Machine-learning estimates, not calculations

With ML-estimated r2SCAN+rVV10, we obtain for V3Sb(111) on GaS(0001) (remark: this method failed a lab check: work of separation) an interfacial work of separation of 1.08 J/m^2.